| formula | symmetry | theory | intrinsic resistivity at 300 K [micro-ohm cm] |
|---|---|---|---|
| VPt<sub>3</sub> | P4/mmm, No. 123 | ML-r²SCAN | 15.3 |